A fitted model's guesses for possibly hypothetical materials:

Calculations on K3HPo (space group P-3) with ML-r²SCAN yield a mh* of 5 m_e.
Calculations on MnInAlF₆ (space group No. 149) with ML-r²SCAN+U yield a mh* of 2.3 m_e.
Calculations on Zr₂NbO₂N₃ (space group No. 36) with ML-r²SCAN yield a mh* of 1.5 m_e.
Calculations on Ca2MgN2 (space group Cmc21) with ML-r²SCAN yield a mh* of 1.7 m_e.
With ML-r²SCAN+rVV10, we obtain for Y₂TeSeCl₂ (space group No. 156) a mh* of 0.8 m_e.
With ML-r²SCAN+rVV10, we obtain for Rb3Er2Cl9 (space group P-3m1) a mh* of 2.0 m_e.
Calculations on CaV₂F₁₂ (space group No. 2) with ML-r²SCAN+rVV10 yield a mh* of 24 m_e.
Calculations on Sr₂(O₂)Cl₂ (space group No. 12) with ML-r²SCAN yield a mh* of 4 m_e.
Calculations on BiIn₃Se₆ (space group No. 11) with ML-r²SCAN+rVV10 yield a mh* of 1.2 m_e.
With ML-r²SCAN, we obtain for CdIrF₆ (space group No. 148) a mh* of 11 m_e.
With ML-r²SCAN, we obtain for RbHgF₄ (space group No. 15) a mh* of 9 m_e.
With ML-r²SCAN, we obtain for BeB12H12 (space group P62) a mh* of 9 m_e.
With ML-r²SCAN, we obtain for Sr2MoO5 (space group C2/m) a mh* of 4 m_e.
With ML-r²SCAN, we obtain for KAcTe₃O₈ (space group No. 148) a mh* of 4 m_e.
With ML-r²SCAN, we obtain for Cd₃InAlO₆ (space group No. 160) a mh* of 2.5 m_e.
With ML-r²SCAN+rVV10, we obtain for LiYSiS₄ (space group No. 2) a mh* of 1.5 m_e.